CaH3Na (Pnma), neutral vacant H site, H-rich conditions | ML-r²SCAN | defect formation energy 1.52 eV